Rough figures, taken from calculations and perturbed at random

formula; space group; system; method; remark; result
h-boron nitride; P63/mmc; pair made of a nitrogen antisite on the boron site and a nitrogen antisite on the boron site; approximate hybrid DFT (HSE06); "the host may rearrange around N_B–N_B(-1); the host may rearrange around N_B(-1)"; binding energy (Fermi level at the conduction band minimum, positive means attraction) 0.31 eV
zinc-blende gallium arsenide; F-43m; pair made of the arsenic vacancy and interstitial hydrogen; approximate hybrid DFT (HSE06); "v_As–H_i can rearrange into a lower defect; v_As can rearrange into a lower defect"; binding energy ((V_As–H_i)^+2 formed from V_As^+1 + H_i^+1, positive means attraction) 1.53 eV
ferroelectric orthorhombic hafnium oxide; -; pair made of a carbon-for-oxygen substitution and a nitrogen-for-oxygen substitution; approximate hybrid DFT (HSE06); "C_O–N_O(+5) may not be converged; the host may rearrange around C_O(+6); C_O(+6) may not be converged"; binding energy ((C_O–N_O)^+5 formed from C_O^+6 + N_O^-1, positive means attraction) 2.44 eV
2H-molybdenum disulfide; P63/mmc; pair made of a selenium-for-sulfur substitution and interstitial hydrogen; approximate hybrid DFT (HSE06); -; binding energy ((Se_S–H_i)^0 formed from Se_S^0 + H_i^0, positive means attraction) 0 eV
cassiterite (tin dioxide); -; pair made of an aluminum-for-tin substitution and a fluorine-for-oxygen substitution; approximate hybrid DFT (HSE06); -; binding energy (neutral defects, positive means attraction) 2.9 eV
HZO; Pc; pair made of a tungsten-for-hafnium substitution and the hafnium vacancy, an ordered alloy; approximate hybrid DFT (HSE06); "W_Hf–v_Hf can rearrange into a lower defect; v_Hf(0) can rearrange into a lower defect; the host may rearrange around v_Hf(0); v_Hf can rearrange into a lower defect; a level of W_Hf–v_Hf may be missing"; binding energy (neutral defects, positive means attraction) 4.49 eV
low quartz (silica); -; pair made of a tin-for-silicon substitution and the oxygen vacancy; approximate hybrid DFT (HSE06); -; binding energy ((Sn_Si–V_O)^-1 formed from Sn_Si^-1 + V_O^0, positive means attraction) 2.16 eV
monoclinic zirconia; -; pair made of a chlorine-for-oxygen substitution and interstitial hydrogen; approximate hybrid DFT (HSE06); -; binding energy ((Cl_O–H_i)^0 formed from Cl_O^+1 + H_i^-1, positive means attraction) 0.44 eV
IGZO; P2/m; pair made of a silicon-for-gallium substitution and the oxygen self-interstitial, an ordered alloy; approximate hybrid DFT (HSE06); -; binding energy (Fermi level at the valence band maximum, positive means attraction) -0.15 eV
wurtzite AlN; P63mc; Ca on Al's site next to a vacancy of N; approximate hybrid DFT (HSE06); -; binding energy ((Ca_Al–V_N)^-2 formed from Ca_Al^-1 + V_N^-1, positive means attraction) 0.85 eV
rhombohedral lanthanum aluminate; R-3c; pair made of a magnesium-for-aluminum substitution and a silicon-for-aluminum substitution; approximate hybrid DFT (HSE06); -; binding energy ((Mg_Al–Si_Al)^+2 formed from Mg_Al^+1 + Si_Al^+1, positive means attraction) -0.24 eV
4H-silicon carbide; -; pair made of an arsenic-for-silicon substitution and a magnesium-for-silicon substitution; approximate hybrid DFT (HSE06); -; binding energy ((As_Si–Mg_Si)^+1 formed from As_Si^+1 + Mg_Si^0, positive means attraction) 0.11 eV
wurtzite gallium nitride; -; pair made of a manganese-for-gallium substitution and interstitial beryllium; approximate hybrid DFT (HSE06); -; binding energy (neutral defects, positive means attraction) 3.51 eV
α-germanium; -; pair made of substitutional aluminum and interstitial fluorine; approximate hybrid DFT (HSE06); -; binding energy (neutral defects, positive means attraction) 1.43 eV
ZrSiO4; I41/amd; vacancy of Si next to interstitial H; approximate hybrid DFT (HSE06); "the host may rearrange around v_Si–H_i(0); v_Si(0) can rearrange into a lower defect; the host may rearrange around v_Si(0); v_Si can rearrange into a lower defect"; binding energy (neutral defects, positive means attraction) 5.79 eV
B1 magnesium oxide; -; pair made of a nitrogen-for-oxygen substitution and a nitrogen-for-oxygen substitution; approximate hybrid DFT (HSE06); -; binding energy ((N_O–N_O)^-2 formed from N_O^-1 + N_O^-1, positive means attraction) -0.73 eV